# Values estimated by a neural network

ML-DFT (r2SCAN) gives V3Pd on diamond(001) an interface energy of 3.29 J/m².